Surrogate-model predictions

ML-estimated DFT-r2SCAN gives migration of the Fe$_\text{Ti}$–V$_\text{Ti}$ pair in tetragonal TiO$_{2}$ (titanium dioxide) in #141 (anatase, net charge -5) a migration barrier of 2.01 eV.
surrogate DFT-r2SCAN predicts that C diffusing interstitially in monoclinic HfO$_{2}$ (hafnium oxide) in #14 (monoclinic, doubly positive) has a migration barrier of 1.44 eV.
surrogate DFT-r2SCAN predicts that Cr diffusing interstitially in monoclinic ZrO$_{2}$ (zirconia) in #14 (monoclinic, singly positive) has a migration barrier of 2.63 eV.